Surrogate-model predictions (not first-principles results):

Ca$_{\mathrm{i}}$ migration in rhombohedral AsCaGaS (R3m, No. 160) (ion charge: 2, path: the easiest) was studied in ML-HSE06 on a learned potential's paths, where its migration energy barrier equals 0.71 eV.
NaTaO3/NaSbO3 on Sr0.5Pb0.5Zr0.5Sn0.5O3(001) was studied in an ML model of a dielectric-dependent hybrid with spin–orbit coupling (remark: this method failed a lab check), where its CBO (second layer relative to the first layer) equals -1.77 eV.
Within ML-r2SCAN+rVV10, the neutral V$_{\mathrm{Se}}$ defect in trigonal HgLu$_2$Se$_4$ (P$\bar{3}$m1, No. 164) (Se-rich) is found to have a ΔE$_f$ of 1.80 eV.
the GaAs/Al$_{0.6875}$Ga$_{0.3125}$As$_{0.875}$P$_{0.125}$ heterojunction, coherently strained to (001)-oriented In$_{0.25}$Al$_{0.75}$As was studied in ML-HSE06 with spin–orbit coupling (remark: this method failed a lab check), where its CBO (second layer relative to the first layer) equals 0.31 eV.
a film of LiF (100) (Fm$\bar{3}$m) on MgMoN$_2$ (10$\bar{1}$4) (P6$_3$/mmc), fit 2 was studied in ML-r2SCAN+rVV10 (remark: this method failed a lab check), where its work per unit area to separate the interface into two free surfaces equals 0.69 J m⁻².
Within ML-r2SCAN+rVV10, YCu2Mn2 (P4/nmm) is found to have a shear modulus of elasticity of 37.4 GPa.
Within ML-r2SCAN, a hexagonal CoNaPd$_3$(10$\bar{1}$2) slab (P6/mmm, No. 191) is found to have an electron work function of 4.08 eV.
Within ML-r2SCAN, tetragonal Cr$_2$MoSi$_3$ (P4mm, No. 99) is found to have a formation energy from the elements of -0.23 eV/atom.
Within ML-r2SCAN+rVV10, an orthorhombic CdO$_2$Rb$_2$(0 0 1) slab (Pbcn, No. 60) is found to have a VBM depth below vacuum of 2.71 eV.
Within ML-r2SCAN, tetragonal Ge$_2$MgTb$_2$ (P4/mbm, No. 127) is found to have a shear modulus of elasticity of 61 GPa.
orthorhombic Bi$_2$La$_2$O$_{12}$Sn$_3$ (Fmm2, No. 42) was studied in ML-r2SCAN (remark: without LO-TO splitting), where its highest phonon wavenumber at q = 0 (without LO–TO splitting) equals 724 cm⁻¹.
W2Te3S (P3m1) was studied in ML-r2SCAN+rVV10 (remark: without LO-TO splitting), where its highest phonon wavenumber at q = 0 (without LO–TO splitting) equals 376 cm⁻¹.